Throughout this document, values are a machine-learned model's estimates of what the named functional would produce, not calculations or measurements. Some random noise has been added.

If you need the binding energy Eb (neutral pair from neutral constituents, > 0 is attractive) for Cl in an interstitial position complexed with a Se-on-O substitution (Clᵢ–Se_{O}) in rutile TiO₂, surrogate HSE06 gives about 1.30 eV.
The relaxed interfacial work of separation obtained with surrogate r2SCAN for the Al(001)-on-TiSi2(111) (C54 structure) interface carrying 3.7 atoms of H per square nanometre (remark: not checked against measurements) is about 1.26 J m-2.
Applied to interstitial Al at the Ge(001) face beneath a layer of Zn (remark: an idealized interface), surrogate r2SCAN gives the bulk-to-interface segregation energy as about -2.7 eV.
In the case of Al occupying one Ge site placed at the Al2Si2O7-on-Ge(001) interface (remark: an idealized interface; a learned potential made the glass), the interface segregation energy (lowest-energy interface site minus semiconductor bulk site) from surrogate r2SCAN is -3.63 eV.
Evaluating the pair binding energy for neutral pair from neutral constituents (energy cost of separating the pair) for Al in an interstitial position paired with a substitutional Mn impurity (Al_i–Mn_Si) in diamond cubic elemental silicon with surrogate HSE06 gives 2.55 eV.
Method: surrogate HSE06; property: binding energy of the complex (neutral defects, positive means attraction); structure: a Mo interstitial defect neighboring Na at a substitutional site in Ge (germanium); value: 2.0 eV.
Checked the surrogate HSE06 binding energy E_b (positive if bound) for neutral pair from neutral constituents for the Al_Ge–Re_Ge complex in zinc-blende Si0.5Ge0.5 (No. 216, ordered alloy structure) and got about 0.22 eV.
For Al(111) in contact with MgB-ended MgB2(10-14) (aluminium diboride type) across an interface containing an amount of S equivalent to 1/4 ML (remark: this method has passed no lab check, and failed one on pairs that react), the relaxed work of separation (impurity left on the energetically preferred surface) at the surrogate r2SCAN+rVV10 level of theory is about 1.10 J m-2.
Density functional theory with surrogate HSE06 puts the pair binding energy (neutral pair from neutral constituents, isolated defects minus complex) for a substitutional Sn impurity adjacent to a substitutional Li impurity in germanium at about 0.8 eV.
